compound, symmetry, theory, remark, result
"Fe3Zn in contact with amorphous ZrO2, with 2 O/nm² at the interface", -, ML-r²SCAN, a learned potential made the glass; this method failed a lab check, metal gate effective work function 4.31 eV
tetragonal SrAl2GeN4, I-42m, ML-r²SCAN, -, hole effective mass 1.40 m0